Surrogate-model predictions

iridium(001) on an Al-terminated aluminum diboride (0001) substrate / ML-estimated r2SCAN+rVV10 (remark: this method has passed no lab check, and failed one on pairs that react) / work of separation 6.18 J/m²